TiZrNa4H12O12 (No. 99) | ML-r²SCAN | hole polaron coupling constant (Froehlich alpha) 11
Ca6P3N (No. 148) | ML-r²SCAN+rVV10 and r²SCAN | hole polaron coupling constant (Froehlich alpha) 2.8
YBiO3 (yttrium bismuth oxide) (No. 148) | ML-r²SCAN | hole polaron coupling constant (Froehlich alpha) 4
Ra3ScIrO6 (R-3c) | ML-r²SCAN | hole polaron coupling constant (Froehlich alpha) 5
Ba3LiAsO6 (No. 167) | ML-r²SCAN | hole polaron coupling constant (Froehlich alpha) 6
Er2BaGe3O10 (No. 63) | ML-r²SCAN | hole polaron coupling constant (Froehlich alpha) 7
SrGeSe2 (No. 26) | ML-r²SCAN+rVV10 and r²SCAN | hole polaron coupling constant (Froehlich alpha) 1.3
Ba2PO4F (No. 57) | ML-r²SCAN | hole polaron coupling constant (Froehlich alpha) 10